At the ML-r²SCAN level, TiB<sub>2</sub> on top of In<sub>2</sub>AsP(110) shows an interface energy of 2.08 J/m2.
At the ML-r2SCAN+rVV10 with HSE06 band edges level, a SnSe(100) [Pnma]/AgGaS<sub>2</sub>(110) stack, fit 2 shows a valence band step from AgGaS<sub>2</sub> to SnSe of 0.96 eV.